# Neural-network predictions for materials that may not exist (not first-principles results)

compound; symmetry; functional; result
monoclinic PbBiS2Cl; C2/m, monoclinic; ML-r2SCAN+rVV10 shifted to the HSE06 gap; predicted energy difference ΔE (absorption onset minus band gap) 0.295 eV
monoclinic Al5Ga6La; C2/m, monoclinic; ML-DFT-r2SCAN; minimum plasma frequency 4.88 eV